formula; space group; theory; valence-band hole effective mass [m₀]
TiFe4CoBi2O11; #14; ML-r²SCAN+U; 14.9